Estimates from a network trained on simulations (not simulated directly).

compound	method	remark	result
junction between PbZr0.75Sn0.25O3 and BaTiO3, coherently strained to (001)-oriented SrZrO3	an ML model of a dielectric-dependent hybrid+SOC	this method failed a lab check	valence band lineup (PbZr0.75Sn0.25O3 measured from BaTiO3) 0.33 eV
NaNbO3/BaSnO3 on NdScO3(001)	an ML model of a dielectric-dependent hybrid+SOC	this method failed a lab check	valence band lineup (NaNbO3 measured from BaSnO3) 0.66 eV
junction between β-Ga2O3 and β-AlGaO3, coherently strained to (010)-oriented β-Al0.25In0.25Ga1.5O3	an ML model of a dielectric-dependent hybrid+SOC	this method failed a lab check	valence band lineup (β-Ga2O3 measured from β-AlGaO3) 0.01 eV
junction between Ba0.5Sr0.5ZrO3 and SrZr0.25Hf0.75O3, coherently strained to (001)-oriented SrHf0.75Ti0.25O3	an ML model of a dielectric-dependent hybrid+SOC	this method failed a lab check	valence band lineup (Ba0.5Sr0.5ZrO3 measured from SrZr0.25Hf0.75O3) 0.05 eV
junction between BaTiO3 and PbHf0.5Ti0.5O3, coherently strained to (001)-oriented LaAlO3	an ML model of a dielectric-dependent hybrid+SOC	this method failed a lab check	valence band lineup (BaTiO3 measured from PbHf0.5Ti0.5O3) -0.87 eV
junction between BaSnO3 and PbTiO3, coherently strained to (001)-oriented NdGaO3	an ML model of a dielectric-dependent hybrid+SOC	this method failed a lab check	valence band lineup (BaSnO3 measured from PbTiO3) -1.82 eV
β-Al2O3/β-AlGaO3 on β-In0.5Ga1.5O3(−201)	an ML model of a dielectric-dependent hybrid+SOC	this method failed a lab check	valence band lineup (β-Al2O3 measured from β-AlGaO3) -0.23 eV
junction between BiGaO3 and La0.5Y0.5Al0.25Lu0.75O3, coherently strained to (001)-oriented Ba0.5Ca0.5Sn0.75Ti0.25O3	an ML model of a dielectric-dependent hybrid+SOC	this method failed a lab check	valence band lineup (BiGaO3 measured from La0.5Y0.5Al0.25Lu0.75O3) 0.39 eV